At the ML-r2SCAN meta-GGA level, ZnIn2Se4 (space group Fd-3m) shows a static dielectric constant κ of 14.8.

At the ML-r2SCAN+rVV10 level, C$_{17}$H$_{20}$ClP (space group P2$_{1}$) shows a conduction-band effective mass of 5.4 m₀.

According to ML-r2SCAN meta-GGA, ScB4 (space group P4/mbm) has an electrical resistivity at 300 K of 33.3 uOhm cm.

According to ML-r2SCAN meta-GGA, K$_{3}$Rb$_{3}$Gd$_{2}$F$_{12}$ (space group P$\bar{4}$3m) (remark: without LO-TO splitting) has an ω$_{max}$(Γ) of 429 cm^-1.

According to ML-r2SCAN+U, Bi$_{8}$V$_{5}$O$_{16}$ (space group Cm) has a K$_{0}$ of 70 GPa.

At the ML-r2SCAN+rVV10 with HSE06 band edges level, B on Ge's site in Ba2GaGeN (space group P21/m) (in the growth that favours it most) (remark: further charges may be stable) shows a defect formation energy at mid-gap of 3.80 eV.

According to ML-r2SCAN+rVV10, amorphous Ge8Se56Te36 (remark: a learned potential made the glass) has an E-modulus of 15.9 GPa.

According to ML-r2SCAN+rVV10, the 1L-InSe/NbN(100) interface has a rigid work of separation of 1.52 J/m².

At the ML-r2SCAN with HSE06 band edges level, a ScZn/ZnTe(001) stack (remark: this method failed a lab check) shows an E$_{c}$ − E$_{F}$ at the interface of 1.01 eV.

According to ML-r2SCAN meta-GGA, Zr$_{6}$NbIr$_{5}$ (space group Cmmm) has a modulus of rigidity of 62 GPa.

According to ML-r2SCAN+rVV10 with HSE06 band edges, the rock-salt LiF(100)/wurtz-kesterite Ag$_{2}$ZnSiS$_{4}$(010) heterojunction has a valence-band edge of LiF above that of Ag$_{2}$ZnSiS$_{4}$ of -3.63 eV.

At the ML-RPBE level, ScNi$_{4}$Mg (111) (space group F$\bar{4}$3m) shows a DFT (RPBE) adsorption energy for H* of -0.72 eV.